Ag(100) grown on Mg2Sn(111) by ML-r²SCAN+rVV10 -> shortest distance across 2.71 Å
Se5AlGe2 in No. 140 by ML-r2SCAN -> interband ε2 (5 eV) 7.92